Neural-network predictions (not calculations):

SrMg3SnN4 (space group Cm); ML-r²SCAN; shear modulus 64 GPa